Estimates from a network trained on simulations for real and hypothetical materials.

Br2 Mo2 S1 in Cmcm was studied in ML-r2SCAN+rVV10, where its mh* equals 1.23 mₑ.

Fr3 La1 O6 Sb2 in P-3m1 was studied in ML-DFT (r2SCAN), where its mh* equals 1.66 mₑ.